Surrogate-model predictions for real and hypothetical materials (not calculations)

GdRhSe₂ [P3m1, #156] was studied in ML-DFT-HSE06, where its predicted Eg equals 0.00 eV.
amorphous As₃₃Se₆₇ was studied in ML-r²SCAN+D3 (remark: a learned potential made the glass), where its E_form equals 0.00 eV/atom.
amorphous As₅₁Ge₁₂Te₃₇ was studied in ML-r²SCAN+rVV10 (remark: a learned potential made the glass), where its E_form equals 0.10 eV/atom.
The (101̄1) face of NiZn₂Al₆ [P6̄2m, #189] was studied in ML-DFT-r2SCAN, where its workfunction equals 4.26 eV.
amorphous Al74Mg19B7 oxide was studied in ML-r²SCAN with HSE06's shift (remark: a learned potential made the glass; this method failed a lab check), where its predicted optical gap E_opt from Tauc extrapolation equals 5.37 eV.
amorphous N₀.₆₆H₀.₂₂B₀.₁₂ (mass density 2.536 g cm⁻³) was studied in ML-r²SCAN+rVV10 (remark: a learned potential made the glass), where its E_form equals -0.04 eV/atom.
Within ML-r²SCAN+U+rVV10, Cs₂CuVCl₆ [Pm, #6] is found to have a formation enthalpy of -1.70 eV/atom.
Cu₃Au(111)/1L-ZrNCl was studied in ML-r²SCAN+rVV10, where its unrelaxed work of adhesion equals 0.35 J/m².
Within ML-r²SCAN+U, Bi₂Cu₃O₆ [R3̄m, #166] is found to have a formation enthalpy of -0.92 eV/atom.
Within ML-r²SCAN+rVV10, amorphous Si₀.₃₆Mg₀.₂₉Al₀.₂₆P₀.₀₉O₁.₆₂₅ (remark: a learned potential made the glass) is found to have an E-modulus of 93 GPa.
A neutral vacancy on the vanadium sublattice (v_V) in TaVAl₂ [I4/mmm, #139] (V-rich regime) was studied in ML-DFT-r2SCAN, where its formation enthalpy equals 1.84 eV.
Within ML-DFT-r2SCAN, the (112) face of Sr₂ZnWO₆ (strontium zinc tungstate) [I4/m, #87] is found to have a surface energy γ of 1.07 J/m².